Values estimated by a neural network for possibly hypothetical materials (not first-principles results)

Formula	Space group	Theory	Remark	Result
monoclinic Nb2Ba3O8	C2/c	ML-r2SCAN	-	bulk modulus 64 GPa
GaP–In0.125Al0.3125Ga0.5625As0.75P0.25 heterointerface on GaAs(001)	-	ML-HSE06 + spin-orbit coupling	this method failed a lab check	hole barrier from the first layer into the second -0.03 eV